Estimates, from a fitted model

For each compound: ML-estimated thermal conductivity κ [W/mK]; ML-estimated temperature of fusion [kelvin]; ML-estimated formation enthalpy [eV/atom]
SrMgC₂O₆ = 3.14, 1340, -2.43
PdBr = 8.1, 759, -0.36
Ba3CdGaGeAs5 = 0.98, 1391, -0.82
BaSrSbS3F = 0.78, 1280, -2.06
RhCoSb = 13.8, 1386, -0.29
SSi₂ (P6₂22, #180) = 12.2, 1236, -0.34
GaPSe₃ = 1.82, 868, -0.42
Ga₂BaSiSe₆ = 0.65, 1228, -1.09